1. Fe(110) on HfO2(001) (tetragonal zirconia structure): ML-r2SCAN+rVV10 with HSE06 band edges n-type Schottky barrier 1.85 eV
2. Cu(111) coating on YTaO4(010): ML-r2SCAN+rVV10 with HSE06 band edges n-type Schottky barrier 1.19 eV
3. Ta(110) coating on BaO-terminated BaTiO3(001): ML-r2SCAN+rVV10 with HSE06 band edges n-type Schottky barrier -0.15 eV
4. Ni(001) coating on YAlO3(010): ML-r2SCAN+rVV10 with HSE06 band edges n-type Schottky barrier 4.04 eV
5. W(110) coating on ThO2(110): ML-r2SCAN+rVV10 with HSE06 band edges n-type Schottky barrier 2.22 eV
6. CuPd(110) on YF3(010) (β-YF3 structure): ML-r2SCAN+rVV10 with HSE06 band edges n-type Schottky barrier 4.15 eV
7. In(101) coating on ThO2(110): ML-r2SCAN+rVV10 with HSE06 band edges n-type Schottky barrier 2.46 eV
8. Li(110) coating on α-cristobalite-structured SiO2(101): ML-r2SCAN+rVV10 with HSE06 band edges n-type Schottky barrier 2.05 eV
9. Ag(001) coating on CaZrO3(001): ML-r2SCAN+rVV10 with HSE06 band edges n-type Schottky barrier 2.01 eV
10. Pt(001) coating on diamond-structured C(111): ML-r2SCAN+rVV10 with HSE06 band edges n-type Schottky barrier 3.97 eV
11. CoAl(110) coating on ZnO(11−20): ML-r2SCAN+rVV10 with HSE06 band edges n-type Schottky barrier -0.10 eV
12. Os(0001) coating on Hf-terminated SrHfO3(010): ML-r2SCAN+rVV10 with HSE06 band edges n-type Schottky barrier 2.73 eV
13. Tl(0001) coating on LaAlO3(11−20): ML-r2SCAN+rVV10 with HSE06 band edges n-type Schottky barrier 1.27 eV
14. Al3Sc(111) coating on TiO2-terminated SrTiO3(001): ML-r2SCAN+rVV10 with HSE06 band edges n-type Schottky barrier 0.06 eV
15. RuAl(110) coating on Ta2O5(110): ML-r2SCAN+rVV10 with HSE06 band edges n-type Schottky barrier 1.63 eV
16. Ir(111) on ZnGa2O4(001) (spinel structure): ML-r2SCAN+rVV10 with HSE06 band edges n-type Schottky barrier 1.54 eV
17. Pb(111) coating on Si-terminated La2SiO5(010): ML-r2SCAN+rVV10 with HSE06 band edges n-type Schottky barrier 2.20 eV
18. Cd(0001) on Sr-ended SrZrO3(101) (orthorhombic perovskite structure): ML-r2SCAN+rVV10 with HSE06 band edges n-type Schottky barrier 2.08 eV
19. Os(0001) on LaGaO3(100) (orthorhombic perovskite structure): ML-r2SCAN+rVV10 with HSE06 band edges n-type Schottky barrier 2.22 eV
20. Al(111) coating on ZnTiO3(0001): ML-r2SCAN+rVV10 with HSE06 band edges n-type Schottky barrier 0.95 eV
21. Ta(110) coating on MgSiN2(010): ML-r2SCAN+rVV10 with HSE06 band edges n-type Schottky barrier 2.47 eV
22. Pd(001) coating on YPO4(100): ML-r2SCAN+rVV10 with HSE06 band edges n-type Schottky barrier 4.22 eV
23. Ta(110) coating on β-gallia-structured Ga2O3(100): ML-r2SCAN+rVV10 with HSE06 band edges n-type Schottky barrier 0.18 eV
24. Zn(0001) coating on YPO4(100): ML-r2SCAN+rVV10 with HSE06 band edges n-type Schottky barrier 3.29 eV
25. Pd(111) coating on Hf-terminated SrHfO3(010): ML-r2SCAN+rVV10 with HSE06 band edges n-type Schottky barrier 3.21 eV
26. Re(0001) coating on LiCl(110): ML-r2SCAN+rVV10 with HSE06 band edges n-type Schottky barrier 3.65 eV
27. CuAu(101) coating on HfSiO4(101): ML-r2SCAN+rVV10 with HSE06 band edges n-type Schottky barrier 4.12 eV
28. Rh(111) coating on Hf-terminated SrHfO3(010): ML-r2SCAN+rVV10 with HSE06 band edges n-type Schottky barrier 2.93 eV
29. Cu(001) on HfGeO4(112) (scheelite structure): ML-r2SCAN+rVV10 with HSE06 band edges n-type Schottky barrier 2.85 eV
30. Cu3Au(111) coating on BaO-terminated BaZrO3(001): ML-r2SCAN+rVV10 with HSE06 band edges n-type Schottky barrier 2.09 eV
31. NiAl(110) coating on MoO3(100): ML-r2SCAN+rVV10 with HSE06 band edges n-type Schottky barrier 0.31 eV
32. Pt3Sn(111) coating on BeO(10−10): ML-r2SCAN+rVV10 with HSE06 band edges n-type Schottky barrier 5.75 eV